Estimated by a model fitted to DFT

crystal, space group, case, theory, remark, result
wurtzite GaN, "P6₃mc, hexagonal", substitutional Fe on the Ga site paired with Ga on the N site, ML-HSE06 hybrid DFT, -, binding energy (positive if they attract) (Fe_Ga(0) + Ga_N(+3) → Fe_Ga–Ga_N(+3)) 2.15 eV
monoclinic HfO₂, -, substitutional Be on the Hf site paired with a vacancy on the Hf sublattice, ML-estimated HSE06 hybrid DFT, -, binding energy (positive if they attract) (Be_Hf(-2) + v_Hf(0) → Be_Hf–v_Hf(-2)) 1.1 eV
ZnGaInO₄, "P2/m, monoclinic", "substitutional Ti on the In site paired with a vacancy on the In sublattice, ordered mixed crystal", ML-predicted HSE06 hybrid DFT, shallow levels aren't counted, transition level above valence band (+1/-1) 1.04 eV
cubic GaAs, -, substitutional Zr on the Ga site paired with a Cr interstitial, ML-HSE06 hybrid DFT, -, binding energy (positive if they attract) (between neutral defects) 0.34 eV
β-Ga₂O₃, "C2/m, monoclinic", substitutional Mo on the Ga site paired with substitutional W on the Ga site, estimated HSE06 hybrid DFT, -, binding energy (positive if they attract) (Mo_Ga(+1) + W_Ga(+2) → Mo_Ga–W_Ga(+3)) -0.69 eV
zinc-blende InP, F-43m, F on P's site next to interstitial Fe, ML-HSE06 hybrid DFT, -, binding energy (positive if they attract) (between neutral defects) 0.85 eV
alpha-Al₂O₃, -, substitutional Re on the Al site paired with a Fe interstitial, surrogate HSE06 hybrid DFT, shallow levels aren't counted, transition level above valence band (+6/+5) 0.67 eV
4H-SiC, -, substitutional As on the C site paired with a H interstitial, estimated HSE06 hybrid DFT, -, binding energy (positive if they attract) (Fermi level at the conduction band's bottom) 0.77 eV
cubic diamond (C), -, Ni substitutional paired with a C interstitial, surrogate HSE06 hybrid DFT, -, binding energy (positive if they attract) (Fermi level at the conduction band's bottom) 3.08 eV
monoclinic ZrO₂, "P2₁/c, monoclinic", substitutional In on the Zr site paired with a Li interstitial, estimated HSE06 hybrid DFT, shallow levels aren't counted, transition level below conduction band (0/-2) 0.03 eV
Cu2O, Pn-3m, "C migration by the interstitial mechanism, cuprite, charge +2", ML-estimated HSE06 hybrid DFT, -, migration barrier 1.15 eV
zinc-blende AlAs, "F-43m, cubic", substitutional F on the As site paired with substitutional N on the As site, surrogate HSE06 hybrid DFT, -, binding energy (positive if they attract) (F_As(0) + N_As(0) → F_As–N_As(0)) 0.42 eV
ordered Hf₀.₅Zr₀.₅O₂, "Pc, monoclinic", "substitutional Y on the Hf site paired with substitutional Zn on the Zr site, ordered mixed crystal", ML-estimated HSE06 hybrid DFT, shallow levels aren't counted, transition level above valence band (-1/-3) 1.51 eV
beta-Si₃N₄, -, substitutional P on the Si site paired with substitutional Te on the N site, ML-predicted HSE06 hybrid DFT, shallow levels aren't counted, transition level above valence band (0/-1) 4.3 eV
2H-AlN, -, substitutional C on the Al site paired with substitutional Na on the Al site, ML-predicted HSE06 hybrid DFT, -, binding energy (positive if they attract) (Fermi level at the conduction band's bottom) -1.18 eV
zinc-blende ZnTe, -, "migration of the As interstitial, q=+2", ML-estimated r2SCAN meta-GGA, -, migration barrier 0.64 eV
zinc-blende GaP, -, "vacancy-mediated Br diffusion on the P sublattice, q=+1", estimated HSE06 hybrid DFT, -, migration barrier 2.8 eV
romarchite (SnO), -, substitutional As on the O site paired with a vacancy on the Sn sublattice, ML-HSE06 hybrid DFT, shallow levels aren't counted, transition level above valence band (0/-1) 0.35 eV
hexagonal La₂O₃, -, "vacancy-mediated Cl diffusion on the O sublattice, q=+1", estimated HSE06 hybrid DFT, -, migration barrier 2.75 eV
zinc-blende CdTe, -, substitutional Sc on the Cd site paired with substitutional Sr on the Cd site, estimated HSE06 hybrid DFT, -, binding energy (positive if they attract) (between neutral defects) 0.05 eV
c-Si, -, N substitutional paired with a Na interstitial, ML-HSE06 hybrid DFT, -, binding energy (positive if they attract) (N_Si(-1) + Na_i(+1) → N_Si–Na_i(0)) 1.16 eV
ordered zinc-blende In₀.₅Ga₀.₅As, -, "migration of the Hf interstitial, q=+2", estimated HSE06 hybrid DFT, -, migration barrier 1.32 eV
rutile SnO₂, -, substitutional Ca on the Sn site paired with substitutional Si on the Sn site, ML-estimated HSE06 hybrid DFT, -, binding energy (positive if they attract) (Ca_Sn(0) + Si_Sn(0) → Ca_Sn–Si_Sn(0)) 1.09 eV
C-type Y₂O₃, -, substitutional Hf on the Y site paired with substitutional Sn on the Y site, ML-estimated HSE06 hybrid DFT, shallow levels aren't counted, transition level below conduction band (-1/-2) 0.47 eV
zinc-blende SiGe, F-43m, "C on Si's site next to N on Si's site, an ordered alloy", estimated HSE06 hybrid DFT, -, binding energy (positive if they attract) (C_Si(0) + N_Si(0) → C_Si–N_Si(0)) 0.17 eV
hafnon (HfSiO₄), -, substitutional As on the Hf site paired with a F interstitial, surrogate HSE06 hybrid DFT, shallow levels aren't counted, transition level above valence band (0/-2) 4.04 eV
tetragonal GeO₂, -, substitutional Ni on the Ge site paired with substitutional P on the Ge site, ML-predicted HSE06 hybrid DFT, -, binding energy (positive if they attract) (Ni_Ge(0) + P_Ge(+1) → Ni_Ge–P_Ge(+1)) 0.36 eV
alpha-quartz SiO2, P3221, Be on Si's site next to interstitial K, estimated HSE06 hybrid DFT, -, binding energy (positive if they attract) (Be_Si(-2) + K_i(+1) → Be_Si–K_i(-1)) 2.84 eV
periclase (MgO), -, substitutional N on the O site paired with substitutional Te on the O site, ML-HSE06 hybrid DFT, -, binding energy (positive if they attract) (N_O(0) + Te_O(0) → N_O–Te_O(0)) 0.65 eV
diamond-cubic Ge, -, "migration of the Au interstitial, q=+1", ML-predicted r2SCAN meta-GGA, -, migration barrier 0.2 eV
C-type Sc₂O₃, -, substitutional Mg on the Sc site paired with a Cl interstitial, ML-estimated HSE06 hybrid DFT, shallow levels aren't counted, transition level above valence band (-1/-2) 4.27 eV
wurtzite ZnO, -, substitutional Fe on the Zn site paired with substitutional Mg on the Zn site, ML-HSE06 hybrid DFT, shallow levels aren't counted, transition level above valence band (+2/+1) 0.04 eV